Learned estimates of DFT results for known or invented materials:

At the ML-r²SCAN+rVV10 level, MnS6Se2 (R3) shows a hole effective mass m_h* of 1.52 m_0. According to ML-r²SCAN+rVV10, CsAuThTe3 (Cmcm) has a hole effective mass m_h* of 0.58 m_0. At the ML-r²SCAN+rVV10 level, C13H13NPo (P-1) shows a hole effective mass m_h* of 4.7 m_0. At the ML-r²SCAN level, Bi3GaO36Ti11Zr3 (R-3c) shows a hole effective mass m_h* of 4.5 m_0. At the ML-r²SCAN level, C4H4O6Pb (Pmn21) shows a hole effective mass m_h* of 2.56 m_0. According to ML-r²SCAN, BaO4W (I41/a) has a hole effective mass m_h* of 4.8 m_0. At the ML-r²SCAN+U level, NaO8P5 (C2/m) shows a hole effective mass m_h* of 2.16 m_0. According to ML-r²SCAN+rVV10, C27H28AsI2PPd (P1) has a hole effective mass m_h* of 10.3 m_0. According to ML-r²SCAN+rVV10, Ag3LaOsSSbSe3 (P-3) has a hole effective mass m_h* of 1.02 m_0. At the ML-r²SCAN level, LiMgN (P21/c) shows a hole effective mass m_h* of 2.14 m_0. According to ML-r²SCAN, Ba(NO3)2·Na2O (C2/c) has a hole effective mass m_h* of 11.3 m_0. At the ML-r²SCAN level, AgO6SeV2 (P1) shows a hole effective mass m_h* of 5.4 m_0.